## LiSr3Sn (Cmcm), (112) surface
ML-r2SCAN+rVV10 results
γ_surf: 0.5 J m⁻²

## PdP (P6_3/mmc, No. 194), (10-12) facet
ML-r²SCAN results
γ_surf: 0.6 J m⁻²

## SrB2O4 (P21), (110) surface
ML-r²SCAN results
γ_surf: 0.7 J m⁻²

## Ge4O4 (C2/c, No. 15), (20-1) facet
ML-r2SCAN+rVV10 results
γ_surf: 0.3 J m⁻²

## Pb2Si2S6 (P2_1/c, No. 14), (001) facet
ML-r2SCAN+rVV10 results
γ_surf: 0.3 J m⁻²

## NbWGa4 (P6_3mc, No. 186), (21-30) facet
ML-r²SCAN results
γ_surf: 1.4 J m⁻²

## RbNbSI4 (P4/n, No. 85), (211) facet
ML-r²SCAN results
γ_surf: 0.1 J m⁻²

## Sr3PtTe4 (P-1, No. 2), (100) facet
ML-r2SCAN+rVV10 results
γ_surf: 0.5 J m⁻²